Surrogate-model predictions

According to surrogate r2SCAN+rVV10, the P6_3/mmc Ta2GaC(0001)/P-31m Ta2N(11-2-1) interface has an interface separation energy of 5.18 J m⁻².

At the surrogate r2SCAN+rVV10 level, the Ccce AuSn4(010)/I4/mcm V5Si3(100) interface shows an interface separation energy of 2.8 J m⁻².

At the surrogate r2SCAN+rVV10 level, Cmcm BaPd(111) on P63/mmc CuS(0001) shows an interface separation energy of 1.66 J m⁻².

At the surrogate r2SCAN+rVV10 level, the Pm-3m Ni3Si(111)/Pm-3m YPd3(111) interface shows an interface separation energy of 3.39 J m⁻².

According to surrogate r2SCAN+rVV10, the Fm-3m Co(111)/Pm-3m TbMg(110) interface has an interface separation energy of 3.08 J m⁻².

At the surrogate r2SCAN+rVV10 level, Nb(110) on B-ended MgB2(10−14) (aluminium diboride structure) (remark: this method has passed no lab check, and failed one on pairs that react) shows a work of interfacial separation per unit area of 3.12 J m⁻².

At the surrogate r2SCAN+rVV10 level, Fm-3m Na2O(110) on I4/m Ga2Te5(101) shows an interface separation energy of 1.26 J m⁻².

According to surrogate r2SCAN+rVV10, the Cmcm YGe(111)/Pnnm Pd2B(010) interface has an interface separation energy of 2.39 J m⁻².

According to surrogate r2SCAN+rVV10, the Pm-3m BaSnO3(100)/Pn-3m Cu2O(110) interface has an interface separation energy of 1.86 J m⁻².

At the surrogate r2SCAN+rVV10 level, K(110) on YTaO4(−111) (M′-fergusonite structure) (remark: this method failed a lab check: a work of adhesion's change between two substrates) shows a work of interfacial separation per unit area of 0.61 J m⁻².

According to surrogate r2SCAN+rVV10, the Pm-3m NbRh3(100)/P-3m1 Pr2O3(0001) interface (remark: this method failed a lab check: work of separation) has an interface separation energy of 1.92 J m⁻².

According to surrogate r2SCAN+rVV10, the Fm-3m Cu(111)/F-43m InP(111)A interface (remark: this method failed a lab check: work of separation) has an interface separation energy of 1.5 J m⁻².

At the surrogate r2SCAN+rVV10 level, the P6/mmm YSi2(11-20)/Pm-3m HoRh(100) interface shows an interface separation energy of 3.8 J m⁻².

According to surrogate r2SCAN+rVV10, Sb(0001)/MgF2(100) (remark: this method failed a lab check: a work of adhesion's change between two substrates) has a work of interfacial separation per unit area of 0.21 J m⁻².

According to surrogate r2SCAN+rVV10, La(111)/MoSi-terminated Mo3Si(001) (remark: this method has passed no lab check, and failed one on pairs that react) has a work of interfacial separation per unit area of 3.05 J m⁻².

At the surrogate r2SCAN+rVV10 level, the P6_3/mmc Cr2AlC(0001)/P4_2/mnm MoO2(001) interface shows an interface separation energy of 3.23 J m⁻².

At the surrogate r2SCAN+rVV10 level, the Pm-3n V3Sb(100)/R-3m BaSiF6(10-10) interface (remark: this method failed a lab check: work of separation) shows an interface separation energy of 0.59 J m⁻².

At the surrogate r2SCAN+rVV10 level, the Pm-3m MgAg(100)/Fm-3m InTe(100) interface shows an interface separation energy of 1.18 J m⁻².

At the surrogate r2SCAN+rVV10 level, Pnma YAlO3(100) on Pnma GeS(001) shows an interface separation energy of 0.59 J m⁻².

According to surrogate r2SCAN+rVV10, the P2_1/c MoO2(010)/Fm-3m Co2MnSn(111) interface has an interface separation energy of 2.49 J m⁻².

At the surrogate r2SCAN+rVV10 level, Nb(110)/BaO-terminated BaSnO3(001) (remark: this method failed a lab check: a work of adhesion's change between two substrates) shows a work of interfacial separation per unit area of 1.15 J m⁻².

At the surrogate r2SCAN+rVV10 level, Cu3Au(111)/RuSi(110) (remark: this method has passed no lab check, and failed one on pairs that react) shows a work of interfacial separation per unit area of 3.03 J m⁻².

According to surrogate r2SCAN+rVV10, the Pnma CoB(001)/Im-3m K(110) interface has an interface separation energy of 1.37 J m⁻².

At the surrogate r2SCAN+rVV10 level, Fm-3m LaTe(100) on Pm-3n V3Ge(110) shows an interface separation energy of 2.08 J m⁻².

At the surrogate r2SCAN+rVV10 level, I-4 Zr3Te(110) on Pnnm InS(100) (remark: this method failed a lab check: work of separation) shows an interface separation energy of 3.38 J m⁻².

According to surrogate r2SCAN+rVV10, the Fd-3m NdPt2(100)/I4/mmm Gd2BiO2(001) interface has an interface separation energy of 3.22 J m⁻².

According to surrogate r2SCAN+rVV10, the Pnnm CuSe2(010)/P6_3mc AlN(10-10) interface (remark: this method failed a lab check: work of separation) has an interface separation energy of 1.2 J m⁻².

According to surrogate r2SCAN+rVV10, the P4/mmm TiAlN2(001) [rock salt (100)]/Imm2 Cu2GeTe3(010) interface has an interface separation energy of 1.11 J m⁻².

According to surrogate r2SCAN+rVV10, the P-62m Pd2Si(0001)/R-3m Ca2Pt3O8(0001) interface (remark: this method failed a lab check: work of separation) has an interface separation energy of 1.61 J m⁻².

At the surrogate r2SCAN+rVV10 level, the Fd-3m YPt2(111)/I4_122 CdAs2(100) interface (remark: this method failed a lab check: work of separation) shows an interface separation energy of 2.37 J m⁻².

At the surrogate r2SCAN+rVV10 level, the Fm-3m HfC(100)/Pm-3m K3OI(100) interface (remark: this method failed a lab check: work of separation) shows an interface separation energy of 1 J m⁻².

At the surrogate r2SCAN+rVV10 level, P42/mnm TiO2(100) on R-3 CaMgC2O6(10-14) shows an interface separation energy of 0.81 J m⁻².